Machine-learning estimates, not calculations

crystal & case & method & remark & trap level Et − Ev (0/-) [eV] \\
\hline
monoclinic O2Zr & magnesium-chromium pair (Mg_Zr–Cr_i) & ML-estimated HSE06 & shallow levels aren't counted & 3.29 \\